A fitted model's guesses for real and hypothetical materials (not simulated directly):

With ML-r2SCAN meta-GGA, we obtain for SnN2O6 (P21/m, monoclinic) a static dielectric constant of 11.1.
With ML-r2SCAN meta-GGA, we obtain for C16H9CrMnO7 (P-1) (remark: without LO-TO splitting) a highest zone-center phonon frequency of 3141 cm⁻¹.